{"compound": "K0.5Na0.5SbO3/KNb0.5Sb0.5O3 on Ba0.5Sr0.5Zr0.75Sn0.25O3(001)", "method": "an ML model of a dielectric-dependent hybrid + spin-orbit coupling", "remark": "this method failed a lab check", "conduction band offset (KNb0.5Sb0.5O3 relative to K0.5Na0.5SbO3) [eV]": 2.2}
{"compound": "β-(In0.25Ga0.75)2O3/β-Al0.5In0.25Ga1.25O3 interface on β-Ga2O3(001)", "method": "an ML model of a dielectric-dependent hybrid + spin-orbit coupling", "remark": "this method failed a lab check", "conduction band offset (β-Al0.5In0.25Ga1.25O3 relative to β-In0.5Ga1.5O3) [eV]": 0.5}
{"compound": "β-Al1.5In0.5O3/β-Al0.25In0.25Ga1.5O3 on β-Al1.25Ga0.75O3(010)", "method": "an ML model of a dielectric-dependent hybrid + spin-orbit coupling", "remark": "this method failed a lab check", "conduction band offset (β-Al0.25In0.25Ga1.5O3 relative to β-Al1.5In0.5O3) [eV]": -0.8}
{"compound": "BaTiO3/LaAl0.5Sc0.5O3 on LaAl0.75Sc0.25O3(001)", "method": "an ML model of a dielectric-dependent hybrid + spin-orbit coupling", "remark": "this method failed a lab check", "conduction band offset (LaAl0.5Sc0.5O3 relative to BaTiO3) [eV]": 2.9}
{"compound": "SrHfO3/BiSc0.25Lu0.75O3 on NaSbO3(001)", "method": "an ML model of a dielectric-dependent hybrid + spin-orbit coupling", "remark": "this method failed a lab check", "conduction band offset (BiSc0.25Lu0.75O3 relative to SrHfO3) [eV]": -1.3}
{"compound": "β-Al1.25In0.5Ga0.25O3/β-(Al0.25Ga0.75)2O3 interface on β-Ga2O3(001)", "method": "an ML model of a dielectric-dependent hybrid + spin-orbit coupling", "remark": "this method failed a lab check", "conduction band offset (β-Al0.5Ga1.5O3 relative to β-Al1.25In0.5Ga0.25O3) [eV]": -0.1}
{"compound": "potassium niobate/KNb0.75Sb0.25O3 interface on SrHf0.25Ti0.75O3(001)", "method": "an ML model of a dielectric-dependent hybrid + spin-orbit coupling", "remark": "this method failed a lab check", "conduction band offset (KNb0.75Sb0.25O3 relative to KNbO3) [eV]": 0.1}
{"compound": "β-Al0.75In0.5Ga0.75O3/β-In0.25Ga1.75O3 on β-Al2O3(−201)", "method": "an ML model of a dielectric-dependent hybrid + spin-orbit coupling", "remark": "this method failed a lab check", "conduction band offset (β-In0.25Ga1.75O3 relative to β-Al0.75In0.5Ga0.75O3) [eV]": -0.2}
{"compound": "yttrium indium oxide/BaZr0.5Ti0.5O3 interface on KNbO3(001)", "method": "an ML model of a dielectric-dependent hybrid + spin-orbit coupling", "remark": "this method failed a lab check", "conduction band offset (BaZr0.5Ti0.5O3 relative to YInO3) [eV]": -0.9}
{"compound": "β-Al1.25In0.25Ga0.5O3/β-Al0.5In0.25Ga1.25O3 interface on β-Al0.25Ga1.75O3(010)", "method": "an ML model of a dielectric-dependent hybrid + spin-orbit coupling", "remark": "this method failed a lab check", "conduction band offset (β-Al0.5In0.25Ga1.25O3 relative to β-Al1.25In0.25Ga0.5O3) [eV]": -0.5}
{"compound": "Ba0.5Pb0.5TiO3/strontium zirconate interface on SrZrO3(001)", "method": "an ML model of a dielectric-dependent hybrid + spin-orbit coupling", "remark": "this method failed a lab check", "conduction band offset (SrZrO3 relative to Ba0.5Pb0.5TiO3) [eV]": 2.1}
{"compound": "β-AlGaO3/β-Ga2O3 on β-Al1.5Ga0.5O3(010)", "method": "an ML model of a dielectric-dependent hybrid + spin-orbit coupling", "remark": "this method failed a lab check", "conduction band offset (β-Ga2O3 relative to β-AlGaO3) [eV]": -1.2}